Machine-learning estimates, not calculations

monoclinic HfO2 (space group P21/c), Ag on Hf's site next to Be on Hf's site by ML-predicted hybrid DFT (HSE06) (remark: shallow levels aren't counted) => (-4/-5) charge transition level above the VBM 2.75 eV